ML-r²SCAN gives LaAl$_{3}$ intermetallic (P6$_{3}$/mmc) a room-temperature resistivity of 25 uOhm cm.